compound & space group & method & result \\
\hline
HfThSe2S2 & P-1, triclinic & ML-r2SCAN+rVV10 & m_h* 0.8 m_e \\
Fr2LaSmO4 & P-3m1 & ML-DFT-r2SCAN & m_h* 2.8 m_e \\
ordered Zn2In0.75Ga1.25O5 & P63/mmc, hexagonal & ML-DFT-r2SCAN & m_h* 4 m_e \\
vanadium oxytrifluoride & P212121, orthorhombic & ML-r2SCAN+rVV10 & m_h* 9 m_e \\
ordered Ga1.5Al0.5Se3 & Cmc21, orthorhombic & ML-r2SCAN+rVV10 & m_h* 1.2 m_e \\
Mg2BeZn6Te2S7 & P-1, triclinic & ML-r2SCAN+rVV10 & m_h* 0.9 m_e \\
Ba3Zn2Te3Pd2 & C2/c, monoclinic & ML-r2SCAN+rVV10 & m_h* 0.5 m_e \\
Ge30I12F6N2Se2S4 & P-1, triclinic & ML-r2SCAN+rVV10 & m_h* 0.7 m_e \\
CaSiAs2 & I-42d, tetragonal & ML-DFT-r2SCAN & m_h* 0.3 m_e \\
LiTlPo & P4/nmm, tetragonal & ML-r2SCAN+rVV10 & m_h* 0.4 m_e \\
C11H10O4 & P-1, triclinic & ML-r2SCAN+rVV10 & m_h* 7 m_e \\
C6H4Ta2O4 & P21/c, monoclinic & ML-r2SCAN+rVV10 & m_h* 3 m_e \\
Ba4YTlCO9 & P1 & ML-DFT-r2SCAN & m_h* 4 m_e \\
CdInPTe & R3m, rhombohedral & ML-r2SCAN+rVV10 & m_h* 0.4 m_e \\
C10H4N4S4 & P4/mbm, tetragonal & ML-r2SCAN+rVV10 & m_h* 2.9 m_e \\
SiAlSb2 & R3m, rhombohedral & ML-r2SCAN+rVV10 & m_h* 0.4 m_e \\
InGa7Cu8Br32 & P-1 & ML-DFT-r2SCAN & m_h* 15 m_e \\
Bi2CdO4 & C2/m, monoclinic & ML-DFT-r2SCAN & m_h* 2.0 m_e \\
Cs2PdPo2 & Immm, orthorhombic & ML-r2SCAN+rVV10 & m_h* 0.7 m_e \\
C28H24N2O4S4 & P-1 & ML-r2SCAN+rVV10 & m_h* 6 m_e \\
ordered In0.75Al0.25P & P-43m, cubic & ML-DFT-r2SCAN & m_h* 0.5 m_e \\
FrRb2As & Cmcm, orthorhombic & ML-HSE06 with spin-orbit coupling where it matters, averaged at 300 K, over all directions & ⟨m_h*⟩ (HSE06) 1.6 m_e \\
CoGaB2O6 & P-1 & ML-r2SCAN+U+rVV10 & m_h* 3 m_e \\
Cs3Re3S4I4 & Fm-3m & ML-r2SCAN+rVV10 & m_h* 10 m_e \\